Learned estimates of DFT results

ML-DFT-r2SCAN run on CuAlSi2As4 [Pc] finished: low-frequency dielectric constant = 13